Approximate values from a learned model for materials that may not exist (not simulated directly)

compound, functional, remark, electron barrier [eV]
Sb0.7Si0.3O2.35/4H-SiC interface, ML-r²SCAN with hybrid band edges, a learned potential made the glass; this method failed a lab check, -0.48
Cd0.6La0.4O1.2/InGaAs2 interface, ML-r²SCAN with hybrid band edges, a learned potential made the glass; this method failed a lab check, 0.58
Sc0.7Al0.3O1.5/GaN interface, ML-r²SCAN with hybrid band edges, a learned potential made the glass; this method failed a lab check, 2.00
amorphous Sc0.8Mg0.2O1.4 on InAs, ML-r²SCAN with hybrid band edges, a learned potential made the glass; this method failed a lab check, 3.39
amorphous LaDyO3 on GaN, ML-r²SCAN with hybrid band edges, a learned potential made the glass; this method failed a lab check; 4f levels left out, 1.54
Si0.8Ta0.2O2.1/InGaAs2 interface, ML-r²SCAN with hybrid band edges, a learned potential made the glass; this method failed a lab check, 3.50
amorphous Sb0.9Si0.1O2.45 on GaN, ML-r²SCAN with hybrid band edges, a learned potential made the glass; this method failed a lab check, -0.37
Hf2In2O7/4H-SiC interface, ML-r²SCAN with hybrid band edges, a learned potential made the glass; this method failed a lab check, -1.03
La0.7Y0.3O1.29N0.14/Si interface, ML-r²SCAN with hybrid band edges, a learned potential made the glass; this method failed a lab check, 1.34
ErYO3/1L WS2 interface, ML-r²SCAN with hybrid band edges, a learned potential made the glass; this method failed a lab check; 4f levels left out, 3.05
Al0.7Dy0.3O1.09N0.27/InAs interface, ML-r²SCAN with hybrid band edges, a learned potential made the glass; this method failed a lab check; 4f levels left out, 3.14
In0.6Ta0.4O1.9/GaSb interface, ML-r²SCAN with hybrid band edges, a learned potential made the glass; this method failed a lab check, 0.37
Sr0.6B0.4O0.73N0.31/SiGe3 interface, ML-r²SCAN with hybrid band edges, a learned potential made the glass; this method failed a lab check, 1.72
Ba0.9Ga0.1O1.05/Si interface, ML-r²SCAN with hybrid band edges, a learned potential made the glass; this method failed a lab check, 0.84
amorphous Sc2Ti2O7 on 4H-SiC, ML-r²SCAN with hybrid band edges, a learned potential made the glass; this method failed a lab check, -0.20
amorphous Al2Zn2O5 on 4H-SiC, ML-r²SCAN with hybrid band edges, a learned potential made the glass; this method failed a lab check, -0.48